Estimates, from a fitted model

By comparison, the ML-estimated band gap of Ga1.88Sn0.12O3 is 5.19 electronvolts.

Slide 4: FeCu0.2Li0.8Se2 at a glance
ML-estimated fundamental gap: 1.16 eV

In H3K2N3O16Te2, ML-estimated bandgap is 3.66 eV.

What's the ML-estimated band-gap energy of Ba3.95Ca0.05SiP4? It's 1.0 eV.